These calculated values have been blurred a little, so none is exact

compound; symmetry; case; theory; remark; result
diamond-cubic Ge; -; F–In complex (F(i)–In(Ge)); approximate HSE06; -; pair binding energy ((In(Ge)-F(i))⁰ formed from In(Ge)⁻ + F(i)⁺, > 0 is attractive) 1.15 eV
cubic In2O3; -; N–C complex (N(O)–C(O)); approximate HSE06; "C_O–N_O(+5) may not be converged; the host may rearrange around C_O(+4)"; pair binding energy ((C(O)-N(O))⁵⁺ formed from C(O)⁴⁺ + N(O)⁺, > 0 is attractive) 3.16 eV
monoclinic ZrO2; P21/c; Ca on Zr's site next to Ti on Zr's site; approximate HSE06; "the host may rearrange around Ca_Zr–Ti_Zr(0); the host may rearrange around Ca_Zr(0)"; pair binding energy ((Ca(Zr)-Ti(Zr))⁰ formed from Ca(Zr)⁰ + Ti(Zr)⁰, > 0 is attractive) 0.29 eV
4H-CSi; -; Ge–As complex (Ge(Si)–As(Si)); approximate HSE06; -; pair binding energy (E_F = E_v + E_g/2, > 0 is attractive) 0 eV
zinc-blende SiGe; F-43m; P on Si's site next to interstitial H, an ordered alloy; approximate HSE06; P_Si(+1) can rearrange into a lower defect; pair binding energy (neutral defects, > 0 is attractive) 1.46 eV
periclase (MgO); -; H–Na complex (H(i)–Na(Mg)); approximate HSE06; -; pair binding energy (neutral defects, > 0 is attractive) 5.53 eV
alpha-quartz SiO2; P3221; Al on Si's site next to interstitial Cu; approximate HSE06; -; pair binding energy (neutral defects, > 0 is attractive) 7.19 eV
diamond cubic Si; -; S–Au complex (S(Si)–Au(Si)); approximate HSE06; -; pair binding energy ((Au(Si)-S(Si))⁰ formed from Au(Si)⁻ + S(Si)⁺, > 0 is attractive) 1.62 eV
α-Al2O3; R-3c; C on O's site next to interstitial H; approximate HSE06; -; pair binding energy ((C(O)-H(i))³⁺ formed from C(O)²⁺ + H(i)⁺, > 0 is attractive) 0.79 eV
C; Fd-3m; As on C's site next to S on C's site; approximate HSE06; As_C–S_C(+3) may not be converged; pair binding energy ((As(C)-S(C))³⁺ formed from As(C)⁺ + S(C)²⁺, > 0 is attractive) -3.35 eV
monoclinic HfO2; -; vacancy–W complex (Va(O)–W(Hf)); approximate HSE06; -; pair binding energy ((W(Hf)-Va(O))²⁻ formed from W(Hf)⁻ + Va(O)⁻, > 0 is attractive) 1.39 eV
zircon (O4SiZr); -; P–P complex (P(Si)–P(Si)); approximate HSE06; -; pair binding energy ((P(Si)-P(Si))²⁺ formed from P(Si)⁺ + P(Si)⁺, > 0 is attractive) -0.07 eV